{"compound": "Ag2 Br2 Cl5 K2 Rb3", "space_group": "P63mc", "method": "ML-r²SCAN + SOC", "r2SCAN band gap with spin-orbit coupling [eV]": 2.97}
{"compound": "Li5 O5 V1", "space_group": "Pbcm", "method": "ML-r²SCAN + SOC", "r2SCAN band gap with spin-orbit coupling [eV]": 3.13}
{"compound": "Bi8 O32 P1 Sb7", "space_group": "P-1", "method": "ML-r²SCAN + SOC", "r2SCAN band gap with spin-orbit coupling [eV]": 2.64}
{"compound": "Ca3 Cl2 O4 Si1", "space_group": "P21/c", "method": "ML-r²SCAN + SOC", "r2SCAN band gap with spin-orbit coupling [eV]": 5.54}
{"compound": "Dy1 O7 Sn2 Y1", "space_group": "Imma", "method": "ML-r²SCAN + SOC", "remark": "4f levels left out", "r2SCAN band gap with spin-orbit coupling [eV]": 3.29}
{"compound": "Ag4 Ba1 F12 Pd3", "space_group": "Im-3", "method": "ML-r²SCAN + SOC", "r2SCAN band gap with spin-orbit coupling [eV]": 1.17}
{"compound": "In3 P2 Se6 Sr2 Te3", "space_group": "Cm", "method": "ML-r²SCAN + SOC", "r2SCAN band gap with spin-orbit coupling [eV]": 0.58}
{"compound": "As1 Mg1 Sb1 Sr2", "space_group": "Cmc21", "method": "ML-r²SCAN + SOC", "r2SCAN band gap with spin-orbit coupling [eV]": 1.24}
{"compound": "Cs4 O4 Ti1", "space_group": "P42/nmc", "method": "ML-r²SCAN + SOC", "r2SCAN band gap with spin-orbit coupling [eV]": 3.51}
{"compound": "F6 Ge1 K1 Y1", "space_group": "P-31c", "method": "ML-r²SCAN + SOC", "r2SCAN band gap with spin-orbit coupling [eV]": 5.12}
{"compound": "Cs9TaTi2O15", "space_group": "Pmmm", "method": "ML-r²SCAN + SOC", "r2SCAN band gap with spin-orbit coupling [eV]": 3.02}
{"compound": "Bi4 O12 Sn3", "space_group": "Pc", "method": "ML-r²SCAN + SOC", "r2SCAN band gap with spin-orbit coupling [eV]": 2.92}